Learned estimates of DFT results for real and hypothetical materials (not simulated directly):

Compound; Symmetry; Method; Excess of the smallest direct bandgap over the fundamental bandgap at the DD-r2SCANH level [eV]
As4I2O12Sr3; R-3; ML-DD-r2SCANH with spin-orbit coupling; 0.104
BaMgO2; P3121; ML-DD-r2SCANH with spin-orbit coupling; 0.067
Li2RaS4Sn; P3121; ML-DD-r2SCANH with spin-orbit coupling; 0.000
GaGd3O10TiZr; P2/c; ML-DD-r2SCANH with spin-orbit coupling; 0.033
Ag2S4Se; P1; ML-DD-r2SCANH with spin-orbit coupling; 0.180
AsGeLiS; R3m; ML-DD-r2SCANH with spin-orbit coupling; 0.223
AlAs2K2Na; Ibam; ML-DD-r2SCANH with spin-orbit coupling; 0.021
O8SrTc2; P21; ML-DD-r2SCANH with spin-orbit coupling; 0.016
O4SbTl; P21/c; ML-DD-r2SCANH with spin-orbit coupling; 0.002
As2Mo2O11; R-3m; ML-DD-r2SCANH with spin-orbit coupling; 0.015
Al2Mg2O5; C2221; ML-DD-r2SCANH; 0.016
Cd2Zn2PTeOBr; P2221; ML-DD-r2SCANH with spin-orbit coupling; 0.001
BiNaOTe; P4/nmm; ML-DD-r2SCANH with spin-orbit coupling; 0.114
GaPSe; P21/c; ML-DD-r2SCANH with spin-orbit coupling; 0.150
Li2O6Si2Zn; Fdd2; ML-DD-r2SCANH with spin-orbit coupling; 0.052
Ca2ZrTiO6; P21/m; ML-DD-r2SCANH with spin-orbit coupling; 0.011